Machine-learning estimates

crystal; space group; case; theory; remark; energy of formation for net charge 0 with the electron chemical potential at the VBM [eV]
Cu₂HgGeSeS₃; Cm; Co(Cu) defect, in the growth that favours it most; ML-r2SCAN with HSE06 band edges; further charges may be stable; 0.60
Ag₂MgSiS₄; Pmn2₁; Mg(Ag) defect, in the growth that favours it most; ML-r2SCAN with HSE06 band edges; further charges may be stable; 2.18
BaAg₂SnTe₄; P3₁21; Ag(Ba) defect, in the growth that favours it most; ML-r2SCAN with HSE06 band edges; further charges may be stable; 1.32
Na₄MoO₂N₂; P1̄; Va(Na) defect, in the growth that favours it most; ML-r2SCAN with HSE06 band edges; further charges may be stable; 2.14